Surrogate-model predictions

Formula  Theory  Remark  W_sep [J/m²]
fcc Rh(111)/cubic CdS(110)  ML-r²SCAN+rVV10  this method failed a lab check: work of separation  1.94